Estimates, from a fitted model

# ML-estimated volume per atom [Å³]; ML-estimated bulk modulus B [GPa]; ML-estimated thermal expansion coefficient α [10⁻⁶/K]; ML-estimated highest phonon frequency [wavenumbers]
RbTeAg is 33.2, 24.5, 27.0, 130
Ca3BaO is 33.5, 27.7, 21.2, 210
PTe is 26.3, 25.8, 17.6, 330